YNi4B2 [P42/mnm, no. 136]
functional: ML-r²SCAN
average linear thermal expansion coefficient at 300 K: 10.1 ×10⁻⁶ K⁻¹

RbCo2Se2 [I4/mmm, no. 139]
functional: ML-r²SCAN
average linear thermal expansion coefficient at 300 K: 20.2 ×10⁻⁶ K⁻¹

Cr2PdC [P63/mmc, no. 194]
functional: ML-r2SCAN, quasi-harmonic to first order
average linear CTE at 300 K (r2SCAN): 9.9 ×10⁻⁶ K⁻¹

Be2SeS [I-42d]
functional: ML-r²SCAN
average linear thermal expansion coefficient at 300 K: 7.2 ×10⁻⁶ K⁻¹

PdPb [P63/mmc, no. 194]
functional: ML-r2SCAN, quasi-harmonic to first order
average linear CTE at 300 K (r2SCAN): 14.6 ×10⁻⁶ K⁻¹

Ba4YLu7Se16 [Pnma, no. 62]
functional: ML-r2SCAN, quasi-harmonic to first order
average linear CTE at 300 K (r2SCAN): 11.8 ×10⁻⁶ K⁻¹

VRhSn [F-43m, no. 216]
functional: ML-r2SCAN, quasi-harmonic to first order
average linear CTE at 300 K (r2SCAN): 7.5 ×10⁻⁶ K⁻¹

Pd3Al [Fm-3m, no. 225]
functional: ML-r²SCAN
average linear thermal expansion coefficient at 300 K: 12.6 ×10⁻⁶ K⁻¹

CoNiBaSn2 [Pmma]
functional: ML-r2SCAN, quasi-harmonic to first order
average linear CTE at 300 K (r2SCAN): 15.6 ×10⁻⁶ K⁻¹

Li6ZnO4 [C2/c, no. 15]
functional: ML-r2SCAN, quasi-harmonic to first order
average linear CTE at 300 K (r2SCAN): 18.1 ×10⁻⁶ K⁻¹

Hf2ON2 [I4/mmm]
functional: ML-r²SCAN
average linear thermal expansion coefficient at 300 K: 0.8 ×10⁻⁶ K⁻¹

Ni2ScO4 [I41/a, no. 88]
functional: ML-r²SCAN
average linear thermal expansion coefficient at 300 K: 7.2 ×10⁻⁶ K⁻¹

DyMnNb2Ga5Fe2 [Cmcm, no. 63]
functional: ML-r2SCAN, quasi-harmonic to first order
average linear CTE at 300 K (r2SCAN): 11.5 ×10⁻⁶ K⁻¹

AcGdBi6O12 [R-3m]
functional: ML-r²SCAN
average linear thermal expansion coefficient at 300 K: 8.4 ×10⁻⁶ K⁻¹

Li3Ru2F4 [Cm]
functional: ML-r2SCAN, quasi-harmonic to first order
average linear CTE at 300 K (r2SCAN): 23.0 ×10⁻⁶ K⁻¹

Al5Si4Ge6P5 [Pmm2, no. 25]
functional: ML-r²SCAN
average linear thermal expansion coefficient at 300 K: 4.2 ×10⁻⁶ K⁻¹